These calculated values have been blurred a little, so none is exact.

As for Bi in place of Ge or Si at the interface of Ge on Si(110) (0.8×10¹⁴ per cm²), the ΔE_seg (bulk Ge → interface) with approximate DFT-r2SCAN comes out at about 0.03 eV.
The value we adopt for the approximate DFT-r2SCAN segregation energy per defect of a (10-14) grain boundary in ruthenium with sulfur replacing the host atom at the more open site is about -1.8 eV.
The approximate DFT-HSE06 prediction for the double acceptor level (2-/-) below E_c of the Vac_Al defect in wurtzite AlN (P63mc) (remark: v_Al can rearrange into a lower defect) is about 3.24 eV.
In the approximate DFT-HSE06 description of a N_B-B_N pair in h-BN (P63/mmc), the metastable double acceptor level (2-/-) below E_c is 4.98 eV.
Going by approximate DFT-r2SCAN, the ΔE_seg (bulk Ge → interface) for In substituting for Ge or Si at the interface of Ge grown on Si0.25Ge0.75(001) (areal density 1.59 × 10¹⁴ cm⁻²) (remark: the alloy is an ordered stand-in) should be 0.1 eV.
In this work, the pair binding energy (isolated defects minus complex) for Ti_Ga^{•} + Zn_Ga^{•} -> (Ti_Ga-Zn_Ga)^{••} for Ti on Ga's site next to Zn on Ga's site in β-Ga2O3 (C2/m) at the approximate DFT-HSE06 level is about 0.03 eV.
Property: metastable double donor level (+/2+) below E_c; system: a Vac_O-Vac_O pair in β-Ga2O3 (C2/m); approximate DFT-HSE06 value: 1.17 eV.
For the O-doped Ru (11-21) GB (interstitial site 1), the approximate LDA (VASP, on a learned potential's structure, mesh ang: 32) segregation energy per defect is -0.82 eV.
In the approximate DFT-HSE06 description of a C_Ga-Al_Ga pair in wurtzite GaN (P63mc), the pair binding energy (isolated defects minus complex) for neutral defects is about -0.18 eV.
Modelling Sn migration by the vacancy mechanism in Ti (P63/mmc, hcp, on Ti's site, paired with a vacancy of Ti) with approximate DFT-r2SCAN, one finds that the activation energy of diffusion is about 2.86 eV.
The VBM of the first layer relative to the second layer that approximate HSE06 with spin–orbit coupling assigns to the interface of Ge with In0.0625Ga0.9375As0.6875P0.3125 on a (110) Ge substrate is about 0.61 eV.
System: a TeO2/phosphorene heterobilayer; functional: approximate r2SCAN+rVV10 with HSE06 band edges; CBM of the top layer relative to the bottom layer: 1.03 eV.
For reference, the approximate r2SCAN+rVV10 with HSE06 band edges CBM of the film relative to the substrate for GeSb2Te4(0001) with a GaSb(111)A overlayer is 1.2 eV.
Turning to interfacial N-site Se in the In0.25Ga0.75N/GaN(0001) heterostructure (areal density 2.85 × 10¹⁴ cm⁻²), the approximate DFT-r2SCAN E(N site, 2nd GaN atomic layer) − E(main interface site) amounts to about 0.33 eV.
